Estimates, from a fitted model

# ML-estimated atomic volume [Å³]; ML-estimated thermal conductivity [W/(m K)]; ML-estimated bulk modulus [GPa]; ML-estimated formation enthalpy [eV/atom]; ML-estimated Young's modulus [GPa]
LaRh3As2 = 17.17 8.9 143 -0.88 171
AsCoO₅Pd = 12.45 5.5 74 -1.21 93
CsBeH₅ONF₄ = 11.63 0.88 18.7 -1.88 23.9
Fe6P4H17Si27 = 12.85 5.1 80 -0.15 145
CsZn₀.₆Hg₀.₄TiF₆ = 16.18 1.04 40.2 -3.18 57
Ba₂MgIrO₅ = 14.09 2.36 124 -2.36 143
As₄H₂Mn₃O₁₆Pb₂ = 12.85 1.51 66 -1.59 80
K3EuH2Ir3O10 = 13.58 2.49 79 -1.56 82